Machine-learning estimates, not calculations

ML-predicted r²SCAN+rVV10 predicts that Pm-3m Ni3Si(111) on I4/mmm VNi3(112) has a W_sep of 5.26 J/m².
ML-predicted r²SCAN+rVV10 predicts that P42/mnm MoO2(001) on P6/mmm YB2(10-11) has a W_sep of 3.32 J/m².
ML-predicted r²SCAN+rVV10 gives F-43m CdSe(100) on I4/mmm Ba2PbO4(001) a W_sep of 0.81 J/m².
ML-predicted r²SCAN+rVV10 gives cubic Bi₂Sn₂O₇ (110) deposited on cubic CdS (110) a W_sep of 0.46 J/m².
ML-predicted r²SCAN+rVV10 predicts that P-3m1 Ta2C(0001) on Pbcn W2C(010) has a W_sep of 5.68 J/m².
ML-predicted r²SCAN+rVV10 predicts that marcasite-type NiSb₂ (010) deposited on antifluorite K₂S (110) (remark: this method failed a lab check: work of separation) has a W_sep of 0.77 J/m².
ML-predicted r²SCAN+rVV10 predicts that α-Ga (111) deposited on orthorhombic PtGe₂ (010) has a W_sep of 1.88 J/m².
ML-predicted r²SCAN+rVV10 predicts that MnP-type NiGe (011) with an Ir (111) overlayer (remark: this method has passed no lab check, and failed one on pairs that react) has a W_sep of 3.11 J/m².
ML-predicted r²SCAN+rVV10 predicts that α-Tl (0001) deposited on orthorhombic NiSi (111) has a W_sep of 1.83 J/m².
ML-predicted r²SCAN+rVV10 predicts that P63/mmc Zr(0001) on Pmmn Cu3Sn(100) has a W_sep of 3.26 J/m².
ML-predicted r²SCAN+rVV10 gives cubic LaZn (110) deposited on monoclinic Ta₆S (101̄) a W_sep of 2.63 J/m².
ML-predicted r²SCAN+rVV10 gives monoclinic TaSb₂ (001) deposited on cubic TmAu (100) a W_sep of 2.83 J/m².
ML-predicted r²SCAN+rVV10 predicts that CrB-type NiB (010) deposited on cubic ScSe (100) has a W_sep of 1.62 J/m².
ML-predicted r²SCAN+rVV10 gives P4/mbm Nb3Si2(100) on I41/a BaMoO4(101) (remark: this method failed a lab check: work of separation) a W_sep of 1.59 J/m².
ML-predicted r²SCAN+rVV10 gives orthorhombic Ag₃Sn (001) deposited on trigonal Sm₂O₂Se (011̄1) (remark: this method failed a lab check: work of separation) a W_sep of 0.66 J/m².
ML-predicted r²SCAN+rVV10 predicts that tetragonal BAsO₄ (100) deposited on orthorhombic CaBr₂ (010) has a W_sep of 0.65 J/m².